ML-r²SCAN predicts that a-HfO2 with a Mo3V overlayer, with 2 O/nm² at the interface (remark: a learned potential made the glass; this method failed a lab check) has an effective work function of 4.0 eV.